Properties predicted by machine learning for possibly hypothetical materials (not first-principles results)

We ran ML-r2SCAN on YSb on ZnSe(110) and found that its specific interface energy γi is -0.63 J m⁻². We ran ML-r2SCAN on BaSi on ZnO(0001) and found that its specific interface energy γi is -2.24 J m⁻². We ran ML-r2SCAN on Hf5Si3 in contact with AlGaN2 (000-1) and found that its specific interface energy γi is 0.31 J m⁻². We ran ML-r2SCAN on NiGa in contact with ZnTe (110) and found that its specific interface energy γi is 1.07 J m⁻². We ran ML-r2SCAN on Ca2N in contact with O-terminated diamond (110) and found that its specific interface energy γi is -1.96 J m⁻². We ran ML-r2SCAN on RuO2 on CdSe(000-1) and found that its specific interface energy γi is 0.16 J m⁻². We ran ML-r2SCAN on Zr3Au in contact with CdTe (001) and found that its specific interface energy γi is 0.05 J m⁻². When AgZn in contact with SiGe (001) is calculated with ML-r2SCAN, the specific interface energy γi is 0.86 J m⁻². We ran ML-r2SCAN on RhGa on β-Ga2O3(001) and found that its specific interface energy γi is 1.49 J m⁻². We ran ML-r2SCAN on BaSi6 in contact with GaAs (001) and found that its specific interface energy γi is -0.61 J m⁻². We ran ML-r2SCAN on ZrSi2 in contact with InGaAs2 (110) and found that its specific interface energy γi is 0.43 J m⁻². When Sc3RuC4 on CdTe(001) is calculated with ML-r2SCAN, the specific interface energy γi is -0.28 J m⁻². When HfN in contact with 6H-SiC (000-1) is calculated with ML-r2SCAN, the specific interface energy γi is 0.64 J m⁻². When HfPt3 in contact with c-BN (110) is calculated with ML-r2SCAN, the specific interface energy γi is 3.93 J m⁻². We ran ML-r2SCAN on MgGa2 in contact with Si (001) and found that its specific interface energy γi is 0.80 J m⁻². We ran ML-r2SCAN on Ni2Si in contact with AlGaN2 (0001) and found that its specific interface energy γi is 1.99 J m⁻².